A fitted model's guesses

crystal; space group; system; functional; remark; result
monoclinic KTcO4; P2/m; -; ML-r²SCAN; -; estimated band gap 3.61 eV
a-Al2O3/largely disordered AgPb interface, with 4.5 O/nm² at the interface; -; -; ML-r²SCAN; a learned potential made the glass; unrelaxed W_ad 2.17 J/m^2
amorphous Si60Li25B15 oxide; -; -; ML-r²SCAN; a learned potential made the glass; ε_s 4.88
Zr2Rh on CdSe(000-1); -; -; ML-r²SCAN; -; interfacial energy σ -0.64 J/m^2
trigonal AlAsO4(0001) deposited on tetragonal TlInSe2(110); -; -; ML-r²SCAN+rVV10 with HSE06 band edges; -; valence band offset of AlAsO4 with respect to TlInSe2 -3.92 eV
LaYO3/BiY0.5In0.5O3 interface on a (001) LaInO3 substrate; -; -; an ML model of a dielectric-dependent hybrid+SOC; this method failed a lab check; conduction band offset of BiIn0.5Y0.5O3 with respect to LaYO3 -2.44 eV
orthorhombic BaPdO2; Cmcm; H at an interstitial site (H_i), optimal growth conditions for forming the defect; ML-r²SCAN+rVV10 with HSE06 band edges; further charges may be stable; formation energy ΔE_f with the Fermi level at the center of the bandgap 1.40 eV
As32Te25S43 glass; -; -; ML-r²SCAN+rVV10; a learned potential made the glass; mass density ρ_m 4.00 g/cm³
GaSb/In0.1875Ga0.8125N0.6875Sb0.3125 interface on a (001) InP substrate; -; -; ML-HSE06+SOC; this method failed a lab check; valence band offset of GaSb with respect to In0.1875Ga0.8125N0.6875Sb0.3125 0.65 eV
(001)-oriented monoclinic SrPbO2 surface; C2/c; -; ML-r²SCAN; -; ionization potential (IP) 4.00 eV
CaCoO3; Imma; -; ML-r²SCAN; -; G 80 GPa
orthorhombic KSi2N3; Cmc21; -; ML-G0W0 with spin-orbit coupling; -; estimated band gap 5.88 eV
Ca2InBiAs; P21/m; (10-1) surface; ML-r²SCAN; -; γ_surf 0.45 J/m^2
Sr2Al2Cl; P63/mmc; (20-21) surface; ML-r²SCAN+rVV10; -; work function φ 2.91 eV
Ti(0001) on top of PtCoO2(11−20) (delafossite type); -; -; ML-r²SCAN+rVV10; this method failed a lab check; interfacial work of separation 5.46 J/m^2
cubic ZnTe(110) deposited on orthorhombic Y3GaO6(110); -; -; ML-r²SCAN+rVV10 with HSE06 band edges; -; valence band offset of ZnTe with respect to Y3GaO6 2.21 eV